At the ML-r2SCAN+rVV10 with HSE06 band edges level, the tetragonal FePt(100)/tetragonal BaTe3(001) interface (remark: this method failed a lab check) shows an E_c − E_F at the interface of 0.46 eV.
According to ML-r2SCAN+rVV10 with HSE06 band edges, the cubic PtAl(100)/hexagonal MoS2(0001) interface (remark: this method failed a lab check) has an E_c − E_F at the interface of 0.47 eV.
At the ML-r2SCAN+rVV10 with HSE06 band edges level, the cubic LaSn3(110)/cubic Ag2MoO4(110) interface (remark: this method failed a lab check) shows an E_c − E_F at the interface of 1.32 eV.
At the ML-r2SCAN+rVV10 with HSE06 band edges level, the hexagonal NbN(10-11)/monoclinic Zn2V2O7(110) interface (remark: this method failed a lab check) shows an E_c − E_F at the interface of 0.24 eV.
At the ML-r2SCAN+rVV10 with HSE06 band edges level, Cmcm HfSi2(010) on I41/a BaWO4(001) (remark: this method failed a lab check) shows an E_c − E_F at the interface of 1.16 eV.
At the ML-r2SCAN+rVV10 with HSE06 band edges level, the cubic LaSb(100)/rhombohedral BaSnF6(10-10) interface, coincidence cell 4 (remark: this method failed a lab check) shows an E_c − E_F at the interface of 0.78 eV.
According to ML-r2SCAN+rVV10 with HSE06 band edges, Fm-3m Co(111) on Fm-3m LaP(100) (remark: this method failed a lab check) has an E_c − E_F at the interface of -0.47 eV.
According to ML-r2SCAN+rVV10 with HSE06 band edges, the hexagonal Nd(0001)/orthorhombic SrN6(113) interface (remark: this method failed a lab check; 4f levels left out) has an E_c − E_F at the interface of 0.93 eV.
At the ML-r2SCAN+rVV10 with HSE06 band edges level, Fm-3m Au(111) on P63/mmc SrCuAs(11-20) (remark: this method failed a lab check) shows an E_c − E_F at the interface of 0.55 eV.
At the ML-r2SCAN+rVV10 with HSE06 band edges level, P6/mmm LaCu2(10-10) on I4122 CdAs2(110), fit 2 (remark: this method failed a lab check) shows an E_c − E_F at the interface of 0.08 eV.
At the ML-r2SCAN+rVV10 with HSE06 band edges level, the monoclinic MoO2(010)/rhombohedral Cs2O(0001) interface (remark: this method failed a lab check) shows an E_c − E_F at the interface of 1.77 eV.
According to ML-r2SCAN+rVV10 with HSE06 band edges, the hexagonal MnAs(10-10)/rhombohedral RbErO2(10-14) interface (remark: this method failed a lab check; 4f levels left out) has an E_c − E_F at the interface of 2.93 eV.
At the ML-r2SCAN+rVV10 with HSE06 band edges level, the cubic Ag(110)/cubic Co3O4(100) interface (remark: this method failed a lab check) shows an E_c − E_F at the interface of 1.32 eV.
According to ML-r2SCAN+rVV10 with HSE06 band edges, the cubic ScSe(100)/rhombohedral NaTlO2(10-14) interface (remark: this method failed a lab check) has an E_c − E_F at the interface of -0.60 eV.
At the ML-r2SCAN+rVV10 with HSE06 band edges level, the hexagonal Mg(0001)/cubic Lu2Ti2O7(100) interface (remark: this method failed a lab check) shows an E_c − E_F at the interface of 0.42 eV.
At the ML-r2SCAN+rVV10 with HSE06 band edges level, the cubic HfRu(111)/tetragonal ZnF2(100) interface (remark: this method failed a lab check) shows an E_c − E_F at the interface of 0.99 eV.